However they are worded, all statements below give machine-learned estimates of the named method's results, not calculations or measurements. Some random noise has been added.

With exchange and correlation described by surrogate HSE06, the full dissociation energy (cost of separating the cluster into a vacancy and individual dopants, all neutral) for the As2P2V complex in Si (Fd-3m) is about 7.1 eV.
Note on a film of Pt(111) on rutile-type IrO2(110) with an amount of Al equivalent to 0.92 ML at the interface (remark: this method has passed no lab check, and failed one on pairs that react): relaxed adhesion energy (work per area to split the interface, minimized over which surface keeps the impurity) with surrogate r2SCAN+rVV10 is about 3.80 J/m2.
In the case of the Ag-on-Ga substitution with H at an interstitial site as its nearest neighbour in GaSb, the binding energy (neutral pair relative to its separate neutral parts, positive if bound) from surrogate HSE06 is 1.3 eV.
Method: surrogate r2SCAN+rVV10; property: work of adhesion (energy per area to part the interface into relaxed surfaces, leaving the impurity where the energy is lower); structure: W(110) on B-ended CuAl2-type W2B(001) with Cl impurities at 1.3e15 cm⁻² trapped beneath the film (remark: this method has passed no lab check, and failed one on pairs that react); value: 1.2 J/m2.
We report the surrogate HSE06 total vacancy-dopant binding energy for the vacancy-dopant cluster PSb3V in silicon (remark: all defects neutral) as about 5.9 eV.
When a defect pair in Si (Fd-3m) with substitutional Ca next to Pd occupying one Si site is treated with surrogate HSE06, the defect-pair binding energy (all species neutral, positive for attraction) is 2.1 eV.
The surrogate HSE06 functional places the pair binding energy for Li substituting for Al directly beside Na occupying one Al site in rhombohedral LaAlO3 (remark: all defects neutral) at -1.06 eV.
Checked the surrogate HSE06 defect-defect binding energy for the nearest-neighbour configuration of the H_i defect and an interstitial Zr atom in hexagonal La2O3 (remark: all defects neutral) and got about 1.2 eV.
The surrogate HSE06 data give the pair binding strength (energy by which the neutral pair lies below its separate neutral constituents) for a complex of S at a site normally held by O and an interstitial Co atom at nearest-neighbour separation in anatase TiO2 as 0.1 eV.
